Approximate values from a learned model (not simulated directly)

formula & symmetry & functional & remark & result \\
\hline
Fd-3m Ca$_{2}$Nb$_{2}$O$_{7}$(110)/P4/nmm LaOF(100) stack & - & ML-r²SCAN+rVV10 & this method failed a lab check & separation work 1.19 J m⁻² \\
tetragonal ScFr$_{3}$F$_{6}$ & I4/m & ML-r2SCAN & - & effective mass of electrons 0.43 m0 \\
CdSe–ZnS heterointerface on a (110) ZnTe substrate & - & ML-HSE06 + spin-orbit coupling & this method failed a lab check & valence band offset E$_{v}$(CdSe) − E$_{v}$(ZnS) 0.02 eV \\
calcium in tantalum at 500 K & - & ML-r2SCAN & - & ΔG$_{seg}$ (bulk → GB) -1.19 eV \\
Re(0001) on TeO2(101) (paratellurite structure) & - & ML-r²SCAN+rVV10 with HSE06 band edges & - & n-type SBH 1.87 eV \\
orthorhombic PtCs$_{2}$S$_{2}$ & Immm & ML-HSE06 & - & optical permittivity ε$_{opt}$ 4.85 \\
NaV3Br8 & R-3m & ML-r²SCAN+U+rVV10 & - & ΔE$_{f}$ -1.24 eV per atom \\
cubic Ba$_{3}$MgN(211) & Pm-3m & ML-r²SCAN+rVV10 & - & electron work function 2.34 eV \\
crystalline Zr3MoC4 on amorphous HfO2 & - & ML-r2SCAN & a learned potential made the glass; this method failed a lab check & effective work function (EWF) 4.15 eV \\
monoclinic WCu$_{2}$S$_{7}$ & P2$_{1}$ & ML-r²SCAN+rVV10 & - & incompressibility 21.5 GPa \\
monoclinic InLi$_{3}$GeSb$_{2}$As & Cc & ML-DD-RSH-CAM with spin-orbit coupling & - & estimated bandgap 0.78 eV \\
monoclinic SnSr$_{4}$Te$_{5}$ & C2/m & ML-HSE06 & - & estimated bandgap 2.39 eV \\
C4H16Cl6Br2Ti & Pnnm & ML-r²SCAN+rVV10 & - & hole effective mass m$_{h}$* 4.9 m0 \\
amorphous SiO2/HfO2 with an oxide layer of 50% La and 50% P & - & ML-r2SCAN & a learned potential made the glass; this method failed a lab check; the HfO2 is largely crystalline & Vth change -0.490 V \\
a-Co$_{53}$P$_{26}$B$_{21}$ & - & ML-r2SCAN & a learned potential made the glass; the modulus is about 15% above a fully relaxed glass's & Young's modulus (Y) 183 GPa \\
monoclinic H$_{27}$C$_{20}$S$_{4}$N$_{9}$ & P2$_{1}$/c & ML-r²SCAN+rVV10 & - & effective mass of electrons 7.6 m0 \\